Estimated by a model fitted to DFT

Task: estimate the estimated r²SCAN+rVV10 result for Pm3̄m YPd₃(100) on R3̄m RbHoS₂(0001) (remark: this method failed a lab check: work of separation).
Answer: work of separation (WoS) 0.4 J/m²

Q: What does estimated r²SCAN+rVV10 give for I4/mcm Cr5B3(001) on R-3m NaTmS2(10-14) (remark: this method failed a lab check: work of separation)?
A: The work of separation (WoS) is 2.4 J/m².

Task: estimate the estimated r²SCAN+rVV10 result for Pm3̄n V₃Ge(110) on P6₃/mmc La(0001).
Answer: work of separation (WoS) 3 J/m²

Task: estimate the estimated r²SCAN+rVV10 result for Fm3̄m TaC(100) on I4/mmm Dy₂O₂Te(103) (remark: this method failed a lab check: work of separation).
Answer: work of separation (WoS) 1.2 J/m²

Q: What does estimated r²SCAN+rVV10 give for Pmmn Cu₃Al(001) on F4̄3m SiGe(110) (remark: this method failed a lab check: work of separation)?
A: The work of separation (WoS) is 2.2 J/m².

Task: estimate the estimated r²SCAN+rVV10 result for Pm3̄m Sc₃InN(110) on Cmcm Nb₂B₃(010).
Answer: work of separation (WoS) 2.4 J/m²

Task: estimate the estimated r²SCAN+rVV10 result for Pm-3m AuZn(100) on Fm-3m BaF2(110) (remark: this method failed a lab check: work of separation).
Answer: work of separation (WoS) 0.6 J/m²

Task: estimate the estimated r²SCAN+rVV10 result for R3̄m Ba₃As₂O₈(011̄5) on Pm3̄m SrTiO₃(100).
Answer: work of separation (WoS) 1.1 J/m²

Task: estimate the estimated r²SCAN+rVV10 result for P4₂/mnm CrO₂(100) on Cmcm CaAg(010).
Answer: work of separation (WoS) 2.9 J/m²

Task: estimate the estimated r²SCAN+rVV10 result for Pnma CoB(110) on P4/nmm Bi₂OS₂(001) (remark: this method failed a lab check: work of separation).
Answer: work of separation (WoS) 1.2 J/m²

Q: What does estimated r²SCAN+rVV10 give for Pm-3m LuMg(100) on I4/mmm In(101)?
A: The work of separation (WoS) is 2.3 J/m².

Task: estimate the estimated r²SCAN+rVV10 result for the TiSi-ended Ti₅Si₃(0001)/Mo(110) interface (remark: this method has passed no lab check, and failed one on pairs that react).
Answer: interfacial cleavage energy 4.5 J/m²

Task: estimate the estimated r²SCAN+rVV10 result for Pm3̄m Ni₃Si(100) on R3̄m NaLuS₂(101̄4) (remark: this method failed a lab check: work of separation).
Answer: work of separation (WoS) 1.9 J/m²

Q: What does estimated r²SCAN+rVV10 give for Pm3̄m VTc(111) on P6₃/mmc Na₃P(0001) (remark: this method failed a lab check: work of separation)?
A: The work of separation (WoS) is 1.4 J/m².

Task: estimate the estimated r²SCAN+rVV10 result for P63/mmc V2AlC(10-10) on Fm-3m Xe(100) (remark: this method failed a lab check: work of separation).
Answer: work of separation (WoS) 0.1 J/m²

Q: What does estimated r²SCAN+rVV10 give for Pnma SrHfO₃(010) on Amm2 BaTiO₃(100)?
A: The work of separation (WoS) is 3.1 J/m².

Q: What does estimated r²SCAN+rVV10 give for P2₁3 PdGa(111) on Fm3̄m Co(110)?
A: The work of separation (WoS) is 3.4 J/m².

Q: What does estimated r²SCAN+rVV10 give for Pnma Sr3SiO(100) on F-43m SiGe(110)?
A: The work of separation (WoS) is 1.5 J/m².

Task: estimate the estimated r²SCAN+rVV10 result for Cmcm LaRh(010) on I4/mcm Ta₂Ni(110).
Answer: work of separation (WoS) 3.2 J/m²

Task: estimate the estimated r²SCAN+rVV10 result for P6₂22 NbSi₂(0001) on Fm3̄m Rb₂S(111) (remark: this method failed a lab check: work of separation).
Answer: work of separation (WoS) 0.5 J/m²

Task: estimate the estimated r²SCAN+rVV10 result for C2/m Hf₂Te(100) on Pm3̄m CsAu(110) (remark: this method failed a lab check: work of separation).
Answer: work of separation (WoS) 1 J/m²

Task: estimate the estimated r²SCAN+rVV10 result for P6₃/mmc Zr(101̄0) on P4/mmm TiAl(101).
Answer: work of separation (WoS) 3.5 J/m²

Task: estimate the estimated r²SCAN+rVV10 result for Fdd2 Ag₂O₃(010) on Fm3̄m SrO(100).
Answer: work of separation (WoS) 1.8 J/m²

Task: estimate the estimated r²SCAN+rVV10 result for Fm3̄m HfN(100) on P3̄m1 SnSe₂(0001) (remark: this method failed a lab check: work of separation).
Answer: work of separation (WoS) 1.8 J/m²